Properties predicted by machine learning (not first-principles results).

crystal & symmetry & method & direct contribution to the absorption coefficient at 589 nm [per μm] \\
\hline
Ba₂AlTaO₆ & P4/mmm & ML-r²SCAN shifted to the HSE06 gap & 0.0 \\
CdNbF6 & P-1 & ML-r²SCAN+U shifted to the HSE06 gap & 0.1 \\
Ba2CuWO6 & Cmc21 & ML-r²SCAN+U shifted to the HSE06 gap & 0.0 \\
CHRbN2 & P212121 & ML-r²SCAN+rVV10 shifted to the HSE06 gap & 0.0 \\
CaAs₈S₄ & P4/mmm & ML-r²SCAN+rVV10 shifted to the HSE06 gap & 1.4 \\
LiScPdSn & F4̄3m & ML-r²SCAN shifted to the HSE06 gap & 51.5 \\
Ag3Bi3HfS8 & R-3m & ML-r²SCAN shifted to the HSE06 gap+SOC & 24.3 \\
C14H13AgClN5Po4 & P21/m & ML-r²SCAN+rVV10 shifted to the HSE06 gap & 0.1 \\
In₁₈H₃₀Ag₆N₄O₁₈Se₂ & P1̄ & ML-r²SCAN+rVV10 shifted to the HSE06 gap & 0.9 \\
V19CuAsO52 & R32 & ML-r²SCAN+U shifted to the HSE06 gap & 1.8 \\
K₂SrMgBi₂ & P4̄m2 & ML-r²SCAN+rVV10 shifted to the HSE06 gap & 13.2 \\
CsY3AgCBr11 & P-1 & ML-r²SCAN+rVV10 shifted to the HSE06 gap & 0.0 \\